formula; method; ΦBn [eV]
Ce(001) on top of calcite-type CaCO3(10−14); ML-r²SCAN+rVV10 with HSE06 band edges; 2.0
Pb(111) on top of In2O3(0001) (corundum type); ML-r²SCAN+rVV10 with HSE06 band edges; -0.3
Ru(0001) on top of lithium niobate-type LiNbO3(11−20); ML-r²SCAN+rVV10 with HSE06 band edges; 1.2
La(111) on top of La-terminated X1 oxyorthosilicate-type La2SiO5(010); ML-r²SCAN+rVV10 with HSE06 band edges; 1.4
Al3Sc(111) on top of Zr-terminated orthorhombic perovskite-type CaZrO3(010); ML-r²SCAN+rVV10 with HSE06 band edges; 1.6
Zn(0001) on top of Zr-terminated orthorhombic perovskite-type SrZrO3(010); ML-r²SCAN+rVV10 with HSE06 band edges; 1.9
Ru(0001) on top of orthorhombic perovskite-type LaInO3(001); ML-r²SCAN+rVV10 with HSE06 band edges; 1.5
Pd(001) on top of orthorhombic perovskite-type SrHfO3(001); ML-r²SCAN+rVV10 with HSE06 band edges; 2.7
Cu(001) on top of β-YF3-type YF3(001); ML-r²SCAN+rVV10 with HSE06 band edges; 4.2
Tl(0001) on top of orthorhombic perovskite-type LaScO3(001); ML-r²SCAN+rVV10 with HSE06 band edges; 2.4
Cu(111) on top of fluorite-type CaF2(110); ML-r²SCAN+rVV10 with HSE06 band edges; 4.6
Cd(0001) on top of ilmenite-type ZnTiO3(0001); ML-r²SCAN+rVV10 with HSE06 band edges; 1.7
Cu(001) on top of rock salt-type LiF(110); ML-r²SCAN+rVV10 with HSE06 band edges; 5.9
Li(110) on top of rock salt-type CaO(110); ML-r²SCAN+rVV10 with HSE06 band edges; 1.2
Pt3Sn(111) on MgF2(100) (rutile structure); ML-r²SCAN+rVV10 with HSE06 band edges; 3.1
CuZn(110) on top of sinoite-type Si2N2O(110); ML-r²SCAN+rVV10 with HSE06 band edges; 4.2
TiAl(101) on top of GeO2(110) (rutile type); ML-r²SCAN+rVV10 with HSE06 band edges; 0.5
Co(0001) on top of rock salt-type NaCl(001); ML-r²SCAN+rVV10 with HSE06 band edges; 2.9
Ag(111) on top of β-YF3-type YF3(010); ML-r²SCAN+rVV10 with HSE06 band edges; 3.8
Re(0001) on Y2O3(110) (bixbyite structure); ML-r²SCAN+rVV10 with HSE06 band edges; 2.2
CuAu(101) on top of Sr-terminated orthorhombic perovskite-type SrZrO3(101); ML-r²SCAN+rVV10 with HSE06 band edges; 2.3
TiAl(101) on top of fluorite-type PbF2(111); ML-r²SCAN+rVV10 with HSE06 band edges; 1.9
Pt3Sn(111) on top of ZrO2(111) (baddeleyite type); ML-r²SCAN+rVV10 with HSE06 band edges; 1.8
Pb(111) on top of monazite-type LaPO4(001); ML-r²SCAN+rVV10 with HSE06 band edges; 3.0
Nb(110) on CaTiO3(001) (orthorhombic perovskite structure); ML-r²SCAN+rVV10 with HSE06 band edges; 0.0
W(110) on top of Ca-terminated orthorhombic perovskite-type CaSnO3(010); ML-r²SCAN+rVV10 with HSE06 band edges; 0.0
Cd(0001) on top of wurtzite-type AlN(11−20); ML-r²SCAN+rVV10 with HSE06 band edges; 2.7
Ce(001) on top of HfO2(001) (baddeleyite type); ML-r²SCAN+rVV10 with HSE06 band edges; 1.1
Bi(0001) on top of cubic perovskite-type KTaO3(110); ML-r²SCAN+rVV10 with HSE06 band edges; -0.2
Pb(111) on top of andalusite-type Al2SiO5(101); ML-r²SCAN+rVV10 with HSE06 band edges; 2.5
Co(0001) on Ca-ended CaZrO3(010) (orthorhombic perovskite structure); ML-r²SCAN+rVV10 with HSE06 band edges; 1.9
Pb(001) on top of wurtzite-type BeO(10−10); ML-r²SCAN+rVV10 with HSE06 band edges; 5.0